Estimates for ideal, clean interfaces

Formula	Theory	Remark	W_sep [J/m2]
cubic HfMo2(111)/tetragonal GeO2(101) interface	ML-estimated r²SCAN+rVV10	this method failed a lab check: work of separation	5.3
Fm-3m Ni(111) on I41/amd Mo2N(100)	ML-estimated r²SCAN+rVV10	-	3.8
Cu3Au(111) bonded to Si2N2O(010) (sinoite structure)	ML-estimated r²SCAN+rVV10	this method failed its lab check	1.6
P-6m2 TaN(10-11) on Im-3m W(110)	ML-estimated r²SCAN+rVV10	-	4.8
Pnma SrZnO2(001) on Fm-3m Rb2Se(111)	ML-estimated r²SCAN+rVV10	-	0.4